Estimated by a model fitted to DFT

{"formula": "SnO2(110) [P42/mnm]/BaZnF4(010) [Cmc21] interface", "xc": "ML-estimated r²SCAN+rVV10", "work of separation per unit area [J/m2]": 1}
{"formula": "Pt2Ge(10-10) [P-62m]/Ta3B2(100) [P4/mbm] interface", "xc": "ML-estimated r²SCAN+rVV10", "work of separation per unit area [J/m2]": 4.4}
{"formula": "rock salt-structured MgO(001)/Ca(001) interface", "xc": "ML-estimated r²SCAN+rVV10", "remark": "this method failed a lab check: a work of adhesion's change between two substrates", "interface separation energy [J/m2]": 0.3}
{"formula": "AuSn(10-10) [P63/mmc]/HfW2(100) [Fd-3m] interface", "xc": "ML-estimated r²SCAN+rVV10", "work of separation per unit area [J/m2]": 3.7}
{"formula": "Ce(111) on Ta-ended Ta2N(0001) (ε-Fe2N structure)", "xc": "ML-estimated r²SCAN+rVV10", "remark": "this method has passed no lab check, and failed one on pairs that react", "interface separation energy [J/m2]": 3.5}
{"formula": "Ta2GaC(0001) [P63/mmc]/YSi(001) [Cmcm] interface", "xc": "ML-estimated r²SCAN+rVV10", "work of separation per unit area [J/m2]": 3.2}
{"formula": "AgMg(110) on HfSi(210) (FeB structure)", "xc": "ML-estimated r²SCAN+rVV10", "remark": "this method has passed no lab check, and failed one on pairs that react", "interface separation energy [J/m2]": 2.1}
{"formula": "MoC(10-10) [P-6m2]/SrNbO3(010) [Pnma] interface", "xc": "ML-estimated r²SCAN+rVV10", "work of separation per unit area [J/m2]": 3.4}
{"formula": "BaTiO3(110) [P4mm]/IrP3(110) [Im-3] interface", "xc": "ML-estimated r²SCAN+rVV10", "work of separation per unit area [J/m2]": 1.2}
{"formula": "Mo2N(100) [I41/amd]/PbTiO3(100) [P4mm] interface", "xc": "ML-estimated r²SCAN+rVV10", "remark": "this method failed a lab check: work of separation", "work of separation per unit area [J/m2]": 2.9}
{"formula": "Ir3Si(001) [I4/mcm]/CrB(010) [Cmcm] interface", "xc": "ML-estimated r²SCAN+rVV10", "work of separation per unit area [J/m2]": 5.4}
{"formula": "RuAl(100) [Pm-3m]/Fe(100) [Im-3m] interface", "xc": "ML-estimated r²SCAN+rVV10", "work of separation per unit area [J/m2]": 6.3}